Estimates from a network trained on simulations for possibly hypothetical materials (not first-principles results):

We ran ML-DFT-HSE06 on NdYb3S6 [P2_1/m] (remark: 4f levels left out) and found that its predicted bandgap is 1.49 eV.

When Sr3WO6 [R-3] is calculated with ML-DFT-HSE06, the predicted bandgap is 4.74 eV.

We ran ML-G0W0 with spin-orbit coupling on Ca2ZnTeO6 [C2/m] and found that its predicted bandgap is 4.63 eV.

When CaPdPtO4 [C2/m] is calculated with ML-DFT-HSE06, the predicted bandgap is 1.72 eV.

We ran ML-DFT-HSE06 on C12H16F2O5 [P-1] and found that its predicted bandgap is 5.23 eV.

When DyInO3 [Pnma] is calculated with ML-DFT-HSE06 (remark: 4f levels left out), the predicted bandgap is 4.25 eV.

When MgBr2·4H2O [P-1] is calculated with ML-DFT-HSE06, the predicted bandgap is 5.69 eV.

When Ge2O3 [R-3] is calculated with ML-DFT-HSE06, the predicted bandgap is 3.98 eV.

We ran ML-DFT-HSE06 on GaRhNi [I4mm] and found that its predicted bandgap is 0.00 eV.

When C6H8MnN8O4 [Pnnm] is calculated with ML-GW (G0W0 from r2SCAN), the predicted bandgap is 4.28 eV.

When TiTa3Se6 [I-4] is calculated with ML-DFT-HSE06, the predicted bandgap is 0.12 eV.

We ran ML-DFT-HSE06 on Pd4AsS7 [P1] and found that its predicted bandgap is 0.00 eV.